{"compound": "Ga3NbO7", "space_group": "R3m, rhombohedral", "system": "calculated at 300 K", "method": "ML-DFT-r2SCAN", "isotopically pure κ_ph [W m⁻¹ K⁻¹]": 4.4}
{"compound": "La2GdMgCo3B6Ru", "space_group": "P2/m, monoclinic", "method": "ML-DFT-r2SCAN", "intrinsic resistivity at 300 K [μΩ cm]": 53}
{"compound": "GaY8Nb7C16", "space_group": "P-1, triclinic", "method": "ML-DFT-PBEsol", "bulk modulus B [GPa]": 190}
{"compound": "Ta0.5P0.5O1.38N0.74 glass", "method": "ML-r2SCAN+rVV10", "remark": "a learned potential made the glass", "volumetric mass density [g cm⁻³]": 5.85}
{"compound": "monolayer Bi2Te3 on 1T-TaSe2", "method": "ML-r2SCAN+rVV10 with HSE06 band edges", "remark": "this method failed a lab check", "n-SBH [eV]": -0.08}
{"compound": "Cs3YSb2", "space_group": "Ibam", "system": "interstitial Y", "method": "ML-r2SCAN+rVV10 with HSE06 band edges", "remark": "further charges may be stable", "charge-state transition level (+/0) referenced to the VBM [eV]": 1.30}
{"compound": "bismuth(0001) deposited on orthorhombic perovskite-type sodium tantalate (120)", "method": "ML-r2SCAN+rVV10", "remark": "this method failed a lab check", "W_sep [J/m2]": 0.23}
{"compound": "strontium monosilicide contact on zinc telluride (001)", "method": "ML-DFT-r2SCAN", "interfacial energy σ [J/m2]": -1.07}
{"compound": "Ni3Mg8", "space_group": "Pca21", "method": "ML-DFT-r2SCAN", "estimated VBM–CBM gap [eV]": 0.00}
{"compound": "AgSi5", "space_group": "C2/m", "method": "ML-r2SCAN+rVV10", "formation energy [eV/atom]": 0.09}
{"compound": "BaTi0.5Ge0.5O3/CaTiO3 on Ba0.5Pb0.5TiO3(001)", "method": "an ML model of a dielectric-dependent hybrid with spin–orbit coupling", "remark": "this method failed a lab check", "conduction band step from BaTi0.5Ge0.5O3 to CaTiO3 [eV]": -0.58}
{"compound": "Zr2Ni6Al", "space_group": "P-3m1", "system": "(01-15) surface", "method": "ML-DFT-r2SCAN", "E_surf [J/m2]": 2.12}